Surrogate-model predictions

Formula, Method, Remark, Work of separation per unit area [J/m²]
Pnma Cr3C(010) on P-3m1 Er2O2Se(0001), ML-predicted r2SCAN+rVV10, this method failed a lab check: work of separation, 2.59
ScAl3 (110) (Pm-3m) deposited on NiO (100) (Fm-3m), ML-predicted r2SCAN+rVV10, this method failed a lab check: work of separation, 1.53